# Properties predicted by machine learning for materials that may not exist

1. SrSi4O9 (P-6c2, hexagonal), Sr hopping between interstitial positions, ion charge: 2, path: the easiest: ML-HSE06 on a learned potential's paths migration barrier 3.28 eV
2. monolayer SnO on Ti3C2Cl2: ML-r2SCAN+rVV10 with HSE06 band edges (remark: this method failed a lab check) electron barrier 2.50 eV
3. Ba(BrO3)2·H2O (P21/c): ML-r2SCAN0 electronic permittivity 2.66
4. amorphous Ge41Ga17Se42: an ML model of a learned potential density 4.76 g/cm³